Al(110)/HfS₃(001) stack; ML-r2SCAN+rVV10 with HSE06 band edges (remark: this method failed a lab check); electron barrier height: 0.23 eV
Mg₃Te₂Se in Cc, point defect P_{Se}; ML-DFT-HSE06 (remark: further charges may be stable); (+/0) donor level above the valence band: 0.43 eV
InAs/Ga₀.₅In₀.₅As on InAs(001); ML-HSE06 with spin–orbit coupling (remark: this method failed a lab check); barrier height for holes going from InAs to In₀.₅Ga₀.₅As: -0.16 eV
Pt₃CaS₄ in Pm3̄n; ML-r2SCAN+rVV10; predicted band gap E_g: 0.00 eV